# Estimates from a network trained on simulations for real and hypothetical materials

## Pu3HfCd4I18Cl6 (space group P-1)
ML-r²SCAN+rVV10 results
effective hole mass: 2.57 m_e